Surrogate-model predictions

| Crystal | Symmetry | Case | Functional | Remark | Transition level above valence band (-1/-2) [eV] |
|---|---|---|---|---|---|
| monoclinic HfO2 | P21/c | F_i interstitial next to a nickel interstitial | surrogate HSE06 | shallow levels aren't counted | 5.55 |